Predictions of a model fitted to DFT for real and hypothetical materials (not simulated directly)

Ga on 6H-SiC(0001) by ML-r2SCAN -> interface energy E_int 1.46 J/m²
Rb2Bi2US6 (C2/m), S antisite on the Rb site by ML-HSE06 (remark: further charges may be stable) -> transition level ε(0/-) measured from the VBM 0.85 eV
K3CdPu2O9 (Cm), (20-1) surface plane, from the bulk band edges by ML-r2SCAN+U -> E_vac − E_VBM 4.76 eV
ErPt3 on GaAs(001) by ML-r2SCAN with HSE06 band edges (remark: this method failed a lab check; 4f levels left out) -> electron Schottky barrier 0.61 eV
YLaZn2Ge2 (P-3m1) by ML-r2SCAN -> predicted VBM–CBM gap 0.00 eV
glassy Y0.51Si0.43La0.06O1.71 by ML-r2SCAN (remark: a learned potential made the glass) -> per-atom formation energy -3.45 eV per atom
ZnIn2Se2S2 (P1), Al on Zn's site by ML-r2SCAN+rVV10 with HSE06 band edges (remark: further charges may be stable) -> transition level ε(+/0) measured from the VBM 2.15 eV
ZnSTe (81.25% Te)/InGaSb (25% In) interface on InP(001) by ML-HSE06 + SOC (remark: this method failed a lab check) -> barrier height for electrons going from the first layer to the second layer -0.39 eV
Cs2TiTe3 (C2/m) by ML-r2SCAN -> εs 11.1
BaMg2Bi2 (10-11) on a c-BN (100) substrate by ML-r2SCAN+rVV10 with HSE06 band edges -> barrier height for holes going from the film to the substrate 2.43 eV
Lu3Fe–alumina interface, with 4.5 O/nm² at the interface by ML-r2SCAN (remark: a learned potential made the glass; this method failed a lab check) -> effective metal work function 3.25 eV
amorphous P0.8Si0.2O2.4 on GaN by ML-r2SCAN with hybrid band edges (remark: a learned potential made the glass; this method failed a lab check) -> conduction band offset (insulator relative to the semiconductor) 4.78 eV
BeSiAsP (Cc), As on Si's site by ML-r2SCAN with HSE06 band edges (remark: further charges may be stable) -> transition level ε(0/-) measured from the VBM 1.73 eV
Na3(SH)S (P2_1/c) by ML-r2SCAN+rVV10 -> predicted VBM–CBM gap 2.75 eV
amorphous Ga48Al39Sb13 oxynitride with 10% N by ML-r2SCAN+rVV10 (remark: a learned potential made the glass) -> energy of formation ΔEf -2.25 eV per atom
Ag7MoSn8Sb16 (P-4), (120) surface plane by ML-r2SCAN+rVV10 -> surface energy per unit area 0.59 J/m²